Machine-learning estimates (not calculations):

ML-HSE06 + SOC predicts that the junction between Al0.25Ga0.75As0.875Sb0.125 and In0.125Al0.3125Ga0.5625As (substrate: GaAs(001)) (remark: this method failed a lab check) has a valence band offset of Al0.25Ga0.75As0.875Sb0.125 with respect to In0.125Al0.3125Ga0.5625As of 0.21 eV.
ML-RPBE predicts that a (10-10)-oriented surface of CaY2Au4In (R-3m, No. 166) has a RPBE adsorption energy of S of -2.20 eV.
ML-HSE06 + SOC predicts that the junction between AlP0.6875As0.3125 and Al0.375Ga0.625P (substrate: GaP(110)) (remark: this method failed a lab check) has a valence band offset of AlAs0.3125P0.6875 with respect to Ga0.625Al0.375P of -0.07 eV.
ML-DFT (r2SCAN) predicts that the interface between Nb3Ru and a-ZrO2 (remark: a learned potential made the glass) has an unrelaxed work of separation of 3.29 J m⁻².
ML-DFT (r2SCAN) gives Ag3Au3In (Ama2, No. 40) a formation energy from the elements of -0.10 eV atom⁻¹.
ML-hybrid DFT (HSE06) predicts that Ba2ZnBi2 (Cmc21, No. 36) has a predicted VBM–CBM gap of 0.31 eV.
ML-r2SCAN+rVV10 with HSE06 band edges gives the cubic Li2O(111)/InSe(0001) (P63/mmc) heterojunction a valence band offset of Li2O with respect to InSe of 0.23 eV.
ML-r2SCAN with hybrid band edges predicts that amorphous TaYO4 on InGaAs2 (remark: a learned potential made the glass; this method failed a lab check) has a conduction band offset (CBO, barrier for electrons) of 2.52 eV.